Predictions of a model fitted to DFT for real and hypothetical materials (not simulated directly)

- amorphous Se37Co27P16Al20: ML-r2SCAN meta-GGA (remark: a learned potential made the glass) density (d) 4.68 g/cc
- trigonal Pd2 Pt7 in #162, (11-20) face: ML-r2SCAN meta-GGA H adsorption energy (r2SCAN) -0.71 eV
- AgGaTeSe in Cc, Sn on Ga's site: ML-r²SCAN+rVV10 with HSE06 band edges (remark: further charges may be stable) (0/−) defect level above the top of the valence band 1.19 eV
- Ru on β-Ga2O3(001): ML-r²SCAN with HSE06 band edges (remark: this method failed a lab check) n-type Schottky barrier height 1.03 eV
- hexagonal Ba5 F1 Mn3 O12 in #176: ML-HSE06 hybrid DFT high-frequency dielectric constant 3.32
- body-centered cubic Pt, Sr at infinite dilution: ML-r2SCAN meta-GGA solution energy E_sol (elemental solute reference) -0.48 eV
- trigonal ordered RuSe1.5S0.5 in #156: ML-r²SCAN+rVV10 predicted Eg 0.47 eV
- monoclinic Li1 S1 Sc1 Se1 in #8: ML-r2SCAN meta-GGA (remark: without LO-TO splitting) highest optical phonon frequency at Γ 342 cm-1
- cubic Al1 Nb12 Ni1 Pd5 Ta1 in #202: ML-r2SCAN meta-GGA predicted Eg 0.00 eV
- tetragonal As2 O11 Te1 Zn3 in #88: ML-r²SCAN+U B0 138 GPa
- cubic Au1 Ni2 Sn1 in #225: ML-r2SCAN meta-GGA shear elastic modulus 28.9 GPa
- P-3m1 MgCl2(0001) on Cmce Bi2TeO6(010): ML-r²SCAN+rVV10 (remark: this method failed a lab check) interface separation energy 0.24 J/m2
- orthorhombic potassium niobate (010)/orthorhombic calcium zirconate (010) heterojunction: ML-r²SCAN+rVV10 with HSE06 band edges ΔEv (KNbO3 relative to CaZrO3) -0.45 eV
- MoFe6Sb4 in I4mm: ML-r2SCAN meta-GGA B0 72 GPa
- bilayer CuC3NH4I: ML-r²SCAN+rVV10 (remark: this method failed a lab check) separation work 0.224 J/m2
- orthorhombic O3 Pt1 Zn1 in #63, (100) face, from the bulk band edges: ML-r2SCAN meta-GGA VBM depth below vacuum 5.97 eV
- potassium niobate–lead titanate heterointerface grown on SrSnO3(001): an ML model of a dielectric-dependent hybrid+SOC (remark: this method failed a lab check) ΔEv (KNbO3 relative to PbTiO3) -0.85 eV
- InP/Al0.5625Ga0.4375As0.625Sb0.375 on InAs(001): ML-HSE06+SOC (remark: this method failed a lab check) ΔEc (Al0.5625Ga0.4375As0.625Sb0.375 relative to InP) 0.50 eV
- amorphous HfO2–P2O5–TiO2 (69 mol% HfO2, 14.9 mol% P2O5, 16.1 mol% TiO2): ML-r²SCAN+rVV10 (remark: a learned potential made the glass) density (d) 6.49 g/cc
- monoclinic Ag1 Al1 Ga4 in #15: ML-r²SCAN, quasi-harmonic to first order mean linear thermal expansion coefficient at 300 K from r2SCAN 22.0 10⁻⁶/K
- monoclinic Ge3 In7 Se8 Y6 in #12, (100) face: ML-r²SCAN+rVV10 work function φ 4.14 eV
- Ba2CuUO6 in I4/m, at 300 K: ML-r2SCAN meta-GGA κL (isotopically pure) 2.29 W/m·K
- orthorhombic Ga1 Sc2 Te1 in #63, neutral Ga vacancy, Ga-rich limit: ML-r2SCAN meta-GGA energy of formation 2.67 eV
- Ni5Ga3 deposited on silicon(100), with interfacial Y: ML-r²SCAN with HSE06 band edges (remark: this method failed a lab check) n-type Schottky barrier height 0.37 eV